Properties predicted by machine learning for possibly hypothetical materials:

ML-r²SCAN+rVV10 gives InSiTe₃ (P1̄) (temp. 300 K) an isotopically pure lattice thermal conductivity of 1.14 W/(m K).

ML-r2SCAN meta-GGA predicts that monocalcium gallate (P2₁/m) (temp. 300 K) has an isotopically pure lattice thermal conductivity of 9.9 W/(m K).